amorphous SiSeS (atomic ratio Si:Se:S = 30:41:29); ML-r2SCAN+D3 (remark: a learned potential made the glass); ΔE_form -0.46 eV/atom